Estimates for ideal, clean interfaces

Task: estimate the ML-predicted r²SCAN+rVV10 result for the orthorhombic Sr$_2$SnS$_4$ (100)/tetragonal Rb$_2$HgO$_2$ (101) interface.
Answer: work of separation W$_{sep}$ 0.7 J m⁻²

Task: estimate the ML-predicted r²SCAN+rVV10 result for the Pd (001)/WO$_3$ (−101) (monoclinic tungsten trioxide type) interface (remark: this method failed a lab check: a work of adhesion's change between two substrates).
Answer: work of separation W$_{sep}$ 0.7 J m⁻²